Estimates, from a fitted model

# ML-estimated band gap [eV]; ML-estimated formation enthalpy [eV/atom]; ML-estimated average volume per atom [Å^3]; ML-estimated Debye temperature θ_D [K]
Na0.8K0.2LiMo3O10, 3.4 -2.08 13.55 327
V2Bi3.8P0.2O11 (P-1), 2.2 -1.83 14.06 291
Na2Al2GeSe6, 2.8 -0.98 26.4 195
H2CIF (P21), 4.5 -0.50 17.20 147
InP0.96Sb0.04 (F-43m), 1.3 -0.34 25.7 296
Ga1.72Te0.3Sb0.28, 0.74 -0.16 23.5 221
AgAsO, 1.3 -0.54 17.21 201
LaGdV2O8, 3.5 -3.15 14.11 371
Rb2Gd4Ag4S9, 2.3 -1.55 23.9 227
ErAl2.76Cr0.24B4O12, 5.1 -3.13 9.08 734
Cu1.94Cr0.06O, 2.4 -0.64 12.86 194
Al0.93Ga0.07N (F-43m), 5.6 -1.57 10.55 911
NiPt2(PO5)2 (P21/c), 2.5 -1.58 11.27 416
BaSnHgTe4, 1.2 -0.72 36.7 136
Ba0.25Sr0.75H2 (Pnma), 3.6 -0.61 15.68 322
Ag2InAlTe4, 1.5 -0.37 31.1 171
Cs0.16K1.84ZnSe2, 3.3 -1.24 30.0 193
Ca12Mg17O29 (F-43m), 7.1 -3.17 11.27 749
Cs4Dy2TaAg9Te12, 1.2 -0.73 32.9 125
CdNa15Sn4Sb11, 0.71 -0.38 29.8 187
Sc3S2NO11, 5.1 -2.50 13.30 452
Se0.91S0.09, 2.0 0.01 27.2 152
Tl2KSbCl6, 2.9 -1.26 30.5 139
BaMgAl4O8, 6.7 -3.43 12.78 533